ML estimates for possibly hypothetical materials:

When Lu2Zr2Cu5ReIr4 [Pmm2] is calculated with ML-r²SCAN, the heat of formation is -0.50 eV atom⁻¹. When C₁₆H₁₆N₂O₃ [P-1, No. 2] is calculated with ML-r2SCAN+U, the heat of formation is -0.19 eV atom⁻¹. We ran ML-r²SCAN on PdInAl [Pnma] and found that its heat of formation is -0.53 eV atom⁻¹. We ran ML-r²SCAN on YCuGe₆ [R-3m, No. 166] and found that its heat of formation is -0.12 eV atom⁻¹. When BTi₅N₆ [C2/m, No. 12] is calculated with ML-r²SCAN, the heat of formation is -1.72 eV atom⁻¹. When B₈SbAs₇ [F-43m, No. 216] is calculated with ML-r2SCANh, the heat of formation is -0.05 eV atom⁻¹. We ran ML-r²SCAN on Ba₂Y₄In₅Ag₅Se₄ [P4/mmm, No. 123] and found that its heat of formation is -1.01 eV atom⁻¹. When InAlSnO₅ [Pnnm, No. 58] is calculated with ML-r2SCAN+rVV10, the heat of formation is -2.26 eV atom⁻¹.